# Output of a DFT surrogate for materials that may not exist (not calculations)

ML-r2SCAN, quasi-harmonic to first order run on beryllium indium tin nitride (BeIn2SnN4) (space group I-42m) finished: direction-averaged linear expansion coefficient αL(300 K) computed with the r2SCAN functional = 4.8 ×10⁻⁶ K⁻¹
ML-r2SCAN, quasi-harmonic to first order run on Bi3Ni3V4TeSe8 (space group P-3m1) finished: direction-averaged linear expansion coefficient αL(300 K) computed with the r2SCAN functional = 12.3 ×10⁻⁶ K⁻¹
ML-DFT-r2SCAN run on Ga2GeIr3 (space group P6mm) finished: direction-averaged coefficient of linear thermal expansion (CLTE) at 300 K = 8.5 ×10⁻⁶ K⁻¹
ML-r2SCAN, quasi-harmonic to first order run on rubidium potassium protactinium fluoride (Rb2KPaF8) (space group I-4m2) finished: direction-averaged linear expansion coefficient αL(300 K) computed with the r2SCAN functional = 28.2 ×10⁻⁶ K⁻¹
ML-r2SCAN, quasi-harmonic to first order run on Mn-Ir compound MnIr7 (space group Cm) finished: direction-averaged linear expansion coefficient αL(300 K) computed with the r2SCAN functional = 6.8 ×10⁻⁶ K⁻¹
ML-r2SCAN, quasi-harmonic to first order run on Nb-Fe-Co-Rh compound Nb4Fe3CoRh24 (space group P4/mmm) finished: direction-averaged linear expansion coefficient αL(300 K) computed with the r2SCAN functional = 8.7 ×10⁻⁶ K⁻¹
ML-DFT-r2SCAN run on Ti-Al compound TiAl2 (space group Cmcm) finished: direction-averaged coefficient of linear thermal expansion (CLTE) at 300 K = 10.1 ×10⁻⁶ K⁻¹
ML-DFT-r2SCAN run on Sc2AsS (space group P63/mmc) finished: direction-averaged coefficient of linear thermal expansion (CLTE) at 300 K = 11.1 ×10⁻⁶ K⁻¹
ML-r2SCAN, quasi-harmonic to first order run on La2Zn3Al (space group Fmmm) finished: direction-averaged linear expansion coefficient αL(300 K) computed with the r2SCAN functional = 13.5 ×10⁻⁶ K⁻¹
ML-r2SCAN, quasi-harmonic to first order run on CoSi6Ir2Ru3 (space group P21) finished: direction-averaged linear expansion coefficient αL(300 K) computed with the r2SCAN functional = 6.9 ×10⁻⁶ K⁻¹
ML-r2SCAN, quasi-harmonic to first order run on Zn-Ga-Fe-W compound Zn3GaFe4W16 (space group Pm) finished: direction-averaged linear expansion coefficient αL(300 K) computed with the r2SCAN functional = 6.3 ×10⁻⁶ K⁻¹
ML-r2SCAN, quasi-harmonic to first order run on PdZn2 (space group P-6m2) finished: direction-averaged linear expansion coefficient αL(300 K) computed with the r2SCAN functional = 17.3 ×10⁻⁶ K⁻¹